Calculated results with some random noise added

## monoclinic HfO₂ [P2₁/c, monoclinic], Ba–C defect pair (Ba_Hf–C_O)
approximate HSE06 results
remark: the host may rearrange around Ba_Hf–C_O(+6); Ba_Hf–C_O(+6) may not be converged; the host may rearrange around Ba_Hf(0); the host may rearrange around C_O(+6); C_O(+6) may not be converged
pair binding energy (energy released on pairing) for (Ba_Hf–C_O)⁶⁺ from Ba_Hf⁰ + C_O⁶⁺: 2.07 eV

## 4H-SiC [P63mc], B on C's site next to vanadium (V, which isn't a vacancy) on Si's site
approximate HSE06 results
pair binding energy (energy released on pairing) for (B_C–vanadium_Si)⁰ from B_C¹⁻ + vanadium_Si¹⁺: 0.97 eV